Rough figures, taken from calculations and perturbed at random.

The value we adopt for the approximate r²SCAN GB segregation energy at the energetically preferred site of Hg-doped Pd at 450 K is -0.76 eV.
Next is In-doped Cu at 650 K, where approximate r²SCAN puts the GB segregation energy at the energetically preferred site at -1.05 eV.
The table lists the approximate r2SCAN+rVV10 work of separation without relaxation for Pt(100)/1L-ZrS₂ (remark: the sheet didn't stay whole) as 2.09 J m⁻².
With exchange and correlation described by approximate r²SCAN, the interfacial segregation energy (Si bulk reference) for the Li interstitial at the interface between Si₀.₇₅Ge₀.₂₅ and the Si(001) substrate (1.69 x 10^14 cm^-2) (remark: the alloy is an ordered stand-in) is -0.05 eV.
The predicted 3D migration barrier for Sb migration by the interstitial mechanism in ZnSe (F-43m, zinc-blende, charge +1), using approximate r²SCAN, is about 0.8 eV.
According to approximate r²SCAN, the ΔG_seg at grain boundaries for Y-doped Ru at 700 K equals -0.95 eV.
The table lists the approximate r2SCAN (VASP, relaxed, force limit: 0.01) energy change on segregation from the bulk for a-Ti₀.₅₀(Si,Ge)0.50/Si₀.₅Ge₀.₅ contact sample 17 with interstitial As in the film (site 3, neighbors: 3 Ti, 2 Ge, 2 Si) as about -0.9 eV.
Within the approximate HSE approximation, the energy difference ΔE (Al site in the bulk-like region of In₀.₅Al₀.₅P minus main interfacial site) for Sc substituting for Al, Ga or In at the In₀.₅Al₀.₅P/In₀.₅Ga₀.₅P(001) interface (1.55 x 10^14 cm^-2) takes the value 0.1 eV.
The entry for Co migration by the vacancy mechanism in Rh (Fm-3m, fcc, on Rh's site, paired with a vacancy of Rh) records the approximate r²SCAN vacancy formation energy as about 1.77 eV.
The approximate r²SCAN functional places the E(solute at interface) − E(solute in bulk Si₀.₅Ge₀.₅) for the Si₀.₅Ge₀.₅/Si(110) heterojunction with Ga on an interfacial Ge or Si site (0.6 x 10^14 cm^-2) (remark: the alloy is an ordered stand-in) at about 0.1 eV.
Here the conduction-band offset (In₂Se₃-oct minus PdS₂) for an In2Se3-oct/PdS₂ heterobilayer is given by approximate r2SCAN+rVV10 with HSE06 band edges as -1.15 eV.
Evaluating the binding energy of the complex for neutral defects (positive if bound) for a pair made of Y-site Al and Y-site Hf in cubic Y₂O₃ with approximate HSE gives about 0.15 eV.
With approximate HSE, the binding energy of the complex for neutral defects (positive if bound) for N on As's site next to S on As's site in zinc-blende GaAs (F-43m) is about 0.38 eV.
Modelling TaC(100)/1L-Bi₂Te₃ with approximate r2SCAN+rVV10, one finds that the work of separation without relaxation is about 0.92 J m⁻².
Next is Cd0.4375Mg0.5625Se0.625Te0.375/Hg0.375Cd0.625S0.625Te0.375 on GaSb(001), where approximate HSE06 + spin-orbit coupling puts the conduction-band offset (Hg₀.₃₇₅Cd₀.₆₂₅S₀.₆₂₅Te₀.₃₇₅ minus Cd₀.₄₃₇₅Mg₀.₅₆₂₅Se₀.₆₂₅Te₀.₃₇₅) at about -1.24 eV.
Next is a pair made of O-site N and Zr-site Nb in monoclinic ZrO₂ (remark: N_O–Nb_Zr(+6) may not be converged), where approximate HSE puts the binding energy of the complex for (N_O–Nb_Zr)[6+] from N_O[5+] + Nb_Zr[+] (positive if bound) at -0.29 eV.
The value we adopt for the approximate r²SCAN 3D migration barrier of diffusion of Si-site P via Si vacancies in 3C-SiC (+1 charge state) (remark: In r2SCAN the search met a form with two or more host atoms on other elements' sites, 3.4 eV under the path's top; The program warned of excitonic_instability at the lowest form or on the highest hop, so an electronic state may not be the lowest; At the highest saddle the closed shell isn't the lowest electronic state; If the spin changes on the way, to 2 unpaired electrons, the barrier in r2SCAN could be as low as 5.68 eV; If the spin changes on the way, to 2 unpaired electrons, the barrier in HSE06 could be as low as 6.40 eV) is about 6.6 eV.
